Learned estimates of DFT results for real and hypothetical materials

amorphous Ge33As19S48
functional: an ML model of a learned potential
density: 3.40 g/cm³

SrHfSe3 in Pnma
functional: ML-r²SCAN
electronic permittivity by r2SCAN: 8.3

P impurity in Mo at T = 850 K
functional: ML-r²SCAN
free energy of segregation to grain boundaries: -1.76 eV

MgPd6Au in No. 123, (0 0 1) face
functional: ML-r²SCAN
work function: 4.96 eV

amorphous Si77B23 oxynitride with 39% N
functional: ML-r2SCAN with HSE06's shift
remark: a learned potential made the glass; this method failed a lab check
estimated Tauc gap: 5.29 eV

PdCu in P4/mmm, (101) surface
functional: ML-RPBE
adsorption energy of O by RPBE: 1.37 eV

ScZr2H3 in Immm, neutral H vacancy, H-rich
functional: ML-r²SCAN
defect formation energy: 1.62 eV

orthorhombic NiSi(001)/cubic FeSi(110)
functional: ML-r2SCAN+rVV10
remark: this method failed a lab check
work of separation: 3.53 J/m²

NiY on amorphous ZrO2
functional: ML-r²SCAN
remark: a learned potential made the glass; this method failed a lab check
effective work function: 3.58 eV

GaN(000-1) covered by Pd2Si
functional: ML-r2SCAN with HSE06 band edges
remark: this method failed a lab check
electron barrier: 1.84 eV

amorphous Co37Hf33Zr22Lu8 oxide
functional: ML-r2SCAN+rVV10
remark: a learned potential made the glass
formation energy: -3.17 eV/atom

hexagonal Li3N(11-20) on a trigonal SiO2(10-11) substrate, coincidence cell 2
functional: ML-r2SCAN+rVV10 with HSE06 band edges
valence offset (film less substrate): 4.64 eV

HfTi8Si15O48 in P1, Hf vacancy
functional: ML-HSE
remark: further charges may be stable
transition level above valence band (0/-1): 1.99 eV

SiGe(110) covered by Mo3P
functional: ML-r2SCAN with HSE06 band edges
remark: this method failed a lab check
electron barrier: 0.67 eV

Li2MgCdAs2 in No. 115, nitrogen-for-arsenic substitution, in the growth that favours it most
functional: ML-r2SCAN with HSE06 band edges
remark: further charges may be stable
formation energy with Fermi level in mid gap: 1.95 eV

cubic K2Se(110) on a rhombohedral Bi2Se3(0001) substrate
functional: ML-r2SCAN+rVV10 with HSE06 band edges
valence offset (film less substrate): 0.36 eV